These calculated values have been blurred a little, so none is exact.

Checked the approximate r²SCAN (Ansatz, on VASP's structure) shift of the electron barrier for Ga for Si in plane 2 (site 2, with 1 Ti and 4 Si as neighbours) at a contact of amorphous Ti0.50Si0.50 on Si, sample 7 and got 0.02 eV.
Modelling monolayer MoSi2N4 on Nb(110) with approximate r²SCAN+rVV10, one finds that the unrelaxed work of separation is 0.4 J/m².
Here the binding energy (positive if they attract) (Ca_Ga(0) + v_Ga(+1) → Ca_Ga–v_Ga(+1)) for Ca on Ga's site next to a vacancy of Ga in wurtzite GaN (P63mc) (remark: Ca_Ga–v_Ga(+1) can rearrange into a lower defect; the host may rearrange around Ca_Ga–v_Ga(+1); Ca_Ga–v_Ga can rearrange into a lower defect) is given by approximate HSE as 2.0 eV.
For the P_Si-V_Si associate in β-Si₃N₄ (remark: the host may rearrange around P_Si–v_Si(+1); the host may rearrange around P_Si–v_Si(0); P_Si–v_Si can rearrange into a lower defect), approximate HSE gives the transition level below conduction band (+1/0) as 5.6 eV.
With approximate HSE, the migration barrier (in all three dimensions) for interstitial lithium diffusion in AlAs (1+ charge state) is 1.12 eV.
The approximate r²SCAN value of the unrelaxed work of separation for a Pb₃Ca gate electrode on amorphous HfSiO₄ (remark: a learned potential made the glass) is 0.92 J/m².
In the approximate HSE description of interstitial chlorine at the interface of Si₀.₇₅Ge₀.₂₅ grown on (110)-oriented silicon (incorporated dose: 1.19x10^14 at/cm2) (remark: the alloy is an ordered stand-in), the segregation energy (from the interior of Si0.75Ge0.25) is about 0.05 eV.
Modelling the In₀.₅Al₀.₅As/In₀.₅Ga₀.₅As(001) heterojunction with an interfacial H interstitial (incorporated dose: 1.44x10^14 at/cm2) with approximate r²SCAN, one finds that the energy relative to the main interface site (as an interstitial, in the interface) is 0.0 eV.
We report the approximate r²SCAN transition level above valence band (+1/0) for Ga on Al's site next to Hf on Al's site in wurtzite AlN (P63mc) as 4.3 eV.
For the migration barrier (in all three dimensions) of Sb migration by the interstitial mechanism in Al2O3 (R-3c, corundum, charge -1) (remark: In r2SCAN a form with the displaced host atom further from the guest, or the host further rearranged, lies up to 0.2 eV below the lowest compact form), approximate r²SCAN yields 1.04 eV.
The approximate r²SCAN+rVV10 prediction for the work of separation of a film of monoclinic Lu₂WO₆(001) on monoclinic ZrS₃(001) is about 0.41 J/m².
